compound  symmetry  functional  electron effective mass [m0]
monoclinic indium thiobromide  P21/c  ML-r²SCAN+rVV10  0.34
Sr2CuRhO5  R3  ML-r²SCAN  4.3
monoclinic yttrium sesquitelluride  C2/m  ML-HSE06 with spin-orbit coupling where it matters  0.38
SrSi2O2N2  Pbcn  ML-r²SCAN  0.52
orthorhombic CoAt2  Ibam  ML-r²SCAN+rVV10  7.5
monoclinic SrAg2GeSe2S2  P21  ML-r²SCAN+rVV10  0.248
orthorhombic hafnium diphosphate  Pnnm  ML-r²SCAN  0.98
tetragonal MgCdZn2O4  I-42m  ML-r²SCAN  0.234
K3Na2SnBi3  Ibca  ML-r²SCAN  0.111
Ba2SrY3F15  P21  ML-r²SCAN  0.89
Si8H7N3O4  P-1  ML-r²SCAN+rVV10  2.25
orthorhombic LiTa3O8  Cmcm  ML-r²SCAN  1.03
rhombohedral GdBi(BO3)2  R-3  ML-r²SCAN  1.64
rhombohedral BeZnHg2Se4  R3  ML-r²SCAN  0.099
trigonal K3Pa2PuO9  P-3m1  ML-r²SCAN  20.7
monoclinic K2Pt(NC2)3Cl3  P21/m  ML-r²SCAN  1.32
monoclinic Cu3Al2CrO6  C2/m  ML-r²SCAN+U  1.38
monoclinic InBiO2F  P21/m  ML-r²SCAN  0.87
Cd5Si2O8(SO4)  P21  ML-r²SCAN  0.40
monoclinic Sr2S2O3  C2/m  ML-r²SCAN  0.92
orthorhombic C4H7NGa5  P21212  ML-r²SCAN+rVV10  0.77
monoclinic Ac2BiH3  C2/m  ML-r²SCAN  0.47
monoclinic RbCuSiS3  C2/m  ML-r²SCAN+rVV10, without spin-orbit coupling, over all directions  0.67
Zn2SiO4  Fd-3m  ML-r²SCAN  0.33
FeHg(SeO3)2  Pnma  ML-r²SCAN+U  0.79
KVOF3  Pnma  ML-r²SCAN+U  17.2
KVOCl4  C2  ML-r²SCAN+rVV10  4.7
tetragonal Mg2IrH5  P4/nmm  ML-r²SCAN  0.49
tetragonal ZnMn2(VO4)2  P-4m2  ML-r²SCAN+U  5.6
orthorhombic Ag3VSe4  Pmn21  ML-r²SCAN+rVV10  2.48
CaNp2Br8O3  I4/m  ML-r²SCAN+rVV10  8.0
rhombohedral Dy4HfMo3O14  R-3  ML-r²SCAN+U  2.39